| formula | space group | functional | highest phonon frequency [cm-1] |
|---|---|---|---|
| NbYGe | Pnma | ML-r²SCAN | 246 |
| TmIn2Ga2Ni | Cmcm | ML-r²SCAN | 235 |
| Al5N4 | P3m1 | ML-r²SCAN | 855 |
| Mg2BN2Cl | P-6m2 | ML-r2SCAN+rVV10 | 1931 |
| HgNiSe2 | Cm | ML-r2SCAN+rVV10 | 260 |
| CoCu3 | Pm-3m | ML-r²SCAN | 272 |
| Zn2Ge2As3P | C2 | ML-r2SCAN+rVV10 | 372 |
| InZnAl2 | Cmcm | ML-r²SCAN | 278 |
| K2NiInF7 | Pnma | ML-r2SCAN+U | 565 |
| CoSbS2Br | C2/m | ML-r2SCAN+rVV10 | 340 |
| GeBiTe | Pnna | ML-r2SCAN+rVV10 | 238 |
| Cs4CdSb2 | R-3m | ML-r2SCAN+rVV10 | 221 |
| Sr3NiTiO6 | R-3c | ML-r2SCAN+U | 678 |
| MgSnTe2 | P3m1 | ML-r2SCAN+rVV10 | 276 |
| La3CoGaS7 | P63 | ML-r²SCAN | 385 |
| K2NaScO3 | Cmme | ML-r²SCAN | 729 |